Estimates, from a fitted model

Columns: ML-estimated formation enthalpy [eV/atom]; ML-estimated mean atomic volume [Å³/atom]; ML-estimated shear modulus [GPa]
K$_{3}$WN$_{3}$, -0.54, 20.1, 16.7
Tl$_{2}$Se$_{3}$, -0.23, 28.1, 9.1
EuCu, -0.17, 26.7, 15.0
LuIn, -0.52, 25.2, 23.5
HoSeCl, -2.3, 28.0, 18.6
Ga$_{2}$Cr$_{5}$Se, -0.23, 13.96, 63
Na$_{3}$O$_{4}$V, -2.3, 13.60, 24.0
rhombohedral Cs$_{8}$IrO$_{6}$ (R$\bar{3}$), -1.3, 27.1, 9.9
orthorhombic NaSrAsO$_{4}$ (Pna2$_{1}$), -2.4, 14.17, 34.9
CsCeZnS3, -1.8, 28.7, 15.3
CuSb2, -0.03, 22.9, 31.8
Pr$_{2}$H, -0.40, 24.3, 21.8
rhombohedral Rh$_{3}$In$_{2}$O$_{2}$ (R$\bar{3}$m), -0.9, 14.38, 69
CaCeO$_{3}$, -3.6, 14.64, 60
BHoS$_{3}$, -1.4, 19.08, 32.8
IrN, 0.20, 10.66, 130